{"formula": "KBaLa2Mg9O11", "sg": "#71", "xc": "ML-r2SCAN", "plasma frequency [eV]": 2.18}
{"formula": "AlSi2", "sg": "Cmcm", "case": "Si migration by the interstitial mechanism, path: the easiest", "xc": "ML-r2SCAN on a learned potential's paths", "migration barrier [eV]": 0.46}
{"formula": "RbYSi2TeSe3", "sg": "#113", "xc": "ML-r2SCAN+rVV10", "hole mass [m_e]": 1.22}
{"formula": "amorphous Co67Ta33 oxynitride with 50% N", "xc": "ML-r2SCAN+rVV10", "remark": "a learned potential made the glass", "formation energy [eV/atom]": -1.37}
{"formula": "bcc palladium", "case": "Pt at infinite dilution", "xc": "ML-r2SCAN", "heat of solution from its element [eV]": -0.09}
{"formula": "Cu3VS4(110) [P-43m]/SrTiN2(001) [P4/nmm] heterostructure", "xc": "ML-r2SCAN+rVV10 with HSE06 band edges", "valence offset (film less substrate) [eV]": -0.69}
{"formula": "NbN(100) [Fm-3m]/Co3O4(110) [Fd-3m]", "xc": "ML-r2SCAN+rVV10 with HSE06 band edges", "remark": "this method failed a lab check", "electron barrier [eV]": 1.35}
{"formula": "MnGa on amorphous HfSiO4", "xc": "ML-r2SCAN", "remark": "a learned potential made the glass; this method failed a lab check", "effective work function [eV]": 4.37}
{"formula": "GeSe monolayer supported on CoSi2(110)", "xc": "ML-r2SCAN+rVV10 with HSE06 band edges", "remark": "this method failed a lab check", "electron barrier [eV]": 1.11}
{"formula": "film of Cu3Au(111) on LiGaO2(100) (β-NaFeO2 structure)", "xc": "ML-r2SCAN+rVV10", "remark": "this method failed a lab check", "work of separation [J/m²]": 1.58}
{"formula": "amorphous Ca64B36 oxide", "xc": "ML-r2SCAN+rVV10", "remark": "a learned potential made the glass", "density [g/cm³]": 2.83}
{"formula": "Co2PdO4", "sg": "#164", "xc": "ML-r2SCAN", "bulk modulus [GPa]": 83}
{"formula": "Zn2Al2S5 in bilayer form", "xc": "ML-r2SCAN+rVV10", "remark": "this method failed a lab check", "work of separation [J/m²]": 0.412}
{"formula": "KLiS", "sg": "P4/nmm", "case": "Li migration by the vacancy mechanism, charge: 1, path: the easiest", "xc": "ML-HSE06 on a learned potential's paths", "migration barrier [eV]": 0.65}
{"formula": "Cd3RhO6(0001) surface", "sg": "#148", "xc": "ML-r2SCAN", "work function [eV]": 5.81}
{"formula": "RbKMnV2O7", "sg": "#136", "xc": "ML-r2SCAN+U and HSE06", "static permittivity": 7.2}